Machine-learning estimates, not calculations

| Compound | Space group | Case | Method | Result |
|---|---|---|---|---|
| cubic scandium sesquioxide | - | pair made of oxygen-site chlorine and scandium-site phosphorus | estimated HSE | binding energy (positive if they attract) (Cl_O(+1) + P_Sc(-2) → Cl_O–P_Sc(-1)) 1.91 eV |
| rhombohedral LaAlO3 | R-3c | Na on Al's site next to Sn on Al's site | estimated HSE | binding energy (positive if they attract) (Na_Al(-2) + Sn_Al(+1) → Na_Al–Sn_Al(-1)) 0.33 eV |
| CuAu-type In₀.₅Ga₀.₅As | - | pair made of arsenic-site fluorine and indium-site zinc, an ordered alloy | estimated HSE | binding energy (positive if they attract) (F_As(+2) + Zn_In(-1) → F_As–Zn_In(+1)) 0.87 eV |
| BN | F-43m | Sn on B's site next to interstitial Fe | ML-HSE | binding energy (positive if they attract) (Sn_B(0) + Fe_i(0) → Sn_B–Fe_i(0)) 1.58 eV |